Machine-learning estimates, not calculations

Calculations on the Mo–H complex (Mo_Ga–H_i) in monoclinic Ga2O3 with surrogate hybrid DFT (HSE06) yield a pairing energy (Mo_Ga••• + H_i• -> (Mo_Ga-H_i)••••, energy released on pairing) of -0.99 eV. Calculations on As on O's site next to Mg on Hf's site in monoclinic HfO2 (space group P21/c) with ML-hybrid DFT (HSE06) yield a pairing energy (Fermi level at the host's own trapped hole's level, energy released on pairing) of 1.78 eV. Calculations on the Sn–Li complex (Sn_Sc–Li_i) in bixbyite O3Sc2 with ML-estimated hybrid DFT (HSE06) yield a pairing energy (Sn_Sc• + Li_i• -> (Sn_Sc-Li_i)••, energy released on pairing) of -0.17 eV. Calculations on Ga on Zn's site next to O on Se's site in zinc-blende ZnSe (space group F-43m) with surrogate hybrid DFT (HSE06) yield a pairing energy (neutral defects, energy released on pairing) of 0.15 eV. With ML-hybrid DFT (HSE06), we obtain for the Si–Te complex (Si_Y–Te_O) in C-type O3Y2 a pairing energy (Si_Y• + Te_O× -> (Si_Y-Te_O)•, energy released on pairing) of 1.7 eV. Calculations on the N–N complex (N_O–N_i) in tetragonal O3SrTi (space group I4/mcm) with ML-estimated hybrid DFT (HSE06) yield a pairing energy (N_O• + N_i• -> (N_O-N_i)••, energy released on pairing) of 1.24 eV. Calculations on the Al–Si complex (Al_Zr–Si_Zr) in m-O2Zr with ML-hybrid DFT (HSE06) yield a pairing energy (Al_Zr• + Si_Zr• -> (Al_Zr-Si_Zr)••, energy released on pairing) of 0.7 eV. With ML-estimated hybrid DFT (HSE06), we obtain for the Mg–Na complex (Mg_B–Na_B) in BN (space group F-43m) a pairing energy (Fermi level in the middle of the gap, energy released on pairing) of -0.82 eV. With ML-estimated hybrid DFT (HSE06), we obtain for P on In's site next to a vacancy of In in bixbyite In2O3 (space group Ia-3) a pairing energy (P_In•• + v_In′′′ -> (P_In-v_In)′, energy released on pairing) of 2.83 eV. With ML-estimated hybrid DFT (HSE06), we obtain for the Re–Si complex (Re_Al–Si_Al) in AlN a pairing energy (Fermi level at the valence band maximum, energy released on pairing) of -1.71 eV. With surrogate hybrid DFT (HSE06), we obtain for the C–C complex (C_i–C_i) in GaP a pairing energy (C_i′ + C_i′ -> (C_i-C_i)′′, energy released on pairing) of 2.33 eV. With estimated hybrid DFT (HSE06), we obtain for the Ag–Al complex (Ag_W–Al_W) in 2H-Se2W a pairing energy (Fermi level at the valence band maximum, energy released on pairing) of 0.92 eV. With surrogate hybrid DFT (HSE06), we obtain for the vacancy–O complex (v_Ge–O_i) in quartz-type GeO2 a pairing energy (v_Ge′′ + O_i′′ -> (v_Ge-O_i)′′′′, energy released on pairing) of -0.4 eV. With surrogate hybrid DFT (HSE06), we obtain for the Na–F complex (Na_Si–F_i) in low quartz (O2Si) a pairing energy (Fermi level at the valence band maximum, energy released on pairing) of 1.48 eV. With ML-predicted hybrid DFT (HSE06), we obtain for the I–Cu complex (I_O–Cu_i) in HfO4Zr (space group Pc) (compositionally ordered alloy) a pairing energy (Fermi level at the host's own trapped hole's level, energy released on pairing) of -1.12 eV. With ML-estimated hybrid DFT (HSE06), we obtain for substitutional As next to interstitial vanadium in diamond (C) a pairing energy (As_C• + vanadium_i• -> (As_C-vanadium_i)••, energy released on pairing) of -0.44 eV. Calculations on Pt substituting for C next to vanadium substituting for Si in 4H-CSi with ML-estimated hybrid DFT (HSE06) yield a pairing energy (neutral defects, energy released on pairing) of 1.59 eV. Calculations on Sb on Ge's site next to interstitial Na in diamond-cubic Ge (space group Fd-3m) with estimated hybrid DFT (HSE06) yield a pairing energy (Sb_Ge• + Na_i• + 2 e⁻ -> (Sb_Ge-Na_i)×, energy released on pairing) of -0.03 eV. With ML-estimated hybrid DFT (HSE06), we obtain for the Ta–F complex (Ta_W–F_i) in 2H-S2W a pairing energy (Fermi level at the valence band maximum, energy released on pairing) of -0.35 eV. With ML-hybrid DFT (HSE06), we obtain for the Zn–F complex (Zn_Si–F_i) in zinc-blende GeSi (space group F-43m) (compositionally ordered alloy) a pairing energy (Zn_Si′′ + F_i′ -> (Zn_Si-F_i)′′′, energy released on pairing) of -0.53 eV. Calculations on the Si–Fe complex (Si_Ga–Fe_i) in AsGa with ML-predicted hybrid DFT (HSE06) yield a pairing energy (Fermi level at the conduction band minimum, energy released on pairing) of 0.08 eV. Calculations on a magnesium divacancy (v_Mg–v_Mg) in MgO with ML-estimated hybrid DFT (HSE06) yield a pairing energy (Fermi level in the middle of the gap, energy released on pairing) of -1.57 eV. Calculations on the N–Te complex (N_P–Te_P) in InP with ML-predicted hybrid DFT (HSE06) yield a pairing energy (Fermi level at the valence band maximum, energy released on pairing) of 0.11 eV. With ML-hybrid DFT (HSE06), we obtain for the P–Sn complex (P_Si–Sn_Si) in β-N4Si3 a pairing energy (neutral defects, energy released on pairing) of 0.45 eV.